Neural-network predictions for real and hypothetical materials (not first-principles results):

Calculations on tetragonal In2AgGa7 [P-4m2] with ML-r2SCAN meta-GGA yield a reflectance (λ = 650 nm) of 79.1 %.

Calculations on tetragonal CuMnNbS4 [P4/mmm] with ML-r2SCAN meta-GGA yield a reflectance (λ = 650 nm) of 40.3 %.

Calculations on tetragonal BaLa2YCo [P4/mmm] with ML-r2SCAN meta-GGA yield a reflectance (λ = 650 nm) of 55.0 %.

With ML-r2SCAN meta-GGA, we obtain for Sc3Zn [Pm-3n] a reflectance (λ = 650 nm) of 61.9 %.

With ML-r2SCAN meta-GGA, we obtain for Y3Zr3CoGeN8 [P321] a reflectance (λ = 650 nm) of 26.1 %.

Calculations on tetragonal Zr2AgGa3Ge4 [P-4m2] with ML-r2SCAN meta-GGA yield a reflectance (λ = 650 nm) of 62.0 %.

Calculations on tetragonal Al5AgBi [P4/mmm] with ML-r2SCAN meta-GGA yield a reflectance (λ = 650 nm) of 74.3 %.

With ML-r2SCAN meta-GGA, we obtain for orthorhombic SrCaAu10 [Pmmm] a reflectance (λ = 650 nm) of 62.9 %.

Calculations on Ca3Pt3CuGe4 [Pmmm] with ML-r2SCAN meta-GGA yield a reflectance (λ = 650 nm) of 55.2 %.

With ML-r2SCAN meta-GGA, we obtain for monoclinic Ba6In6Cu2Ge7 [Pm] a reflectance (λ = 650 nm) of 49.1 %.

With ML-r2SCAN+rVV10, we obtain for BaNiBi [P-6m2] a reflectance (λ = 650 nm) of 45.8 %.

With ML-r2SCAN meta-GGA, we obtain for tetragonal MgNiGa5 [P4/mmm] a reflectance (λ = 650 nm) of 74.1 %.

With ML-r2SCAN meta-GGA, we obtain for orthorhombic Ir6Ga5Si [Cmmm] a reflectance (λ = 650 nm) of 49.8 %.

With ML-r2SCAN meta-GGA, we obtain for hexagonal GdCuIn [P-62m] a reflectance (λ = 650 nm) of 55.0 %.

With ML-r2SCAN meta-GGA, we obtain for rhombohedral Ho3Ta3Fe16Ge16 [R3m] a reflectance (λ = 650 nm) of 52.2 %.

With ML-r2SCAN meta-GGA, we obtain for tetragonal MgAgGa5 [P4/mmm] a reflectance (λ = 650 nm) of 82.7 %.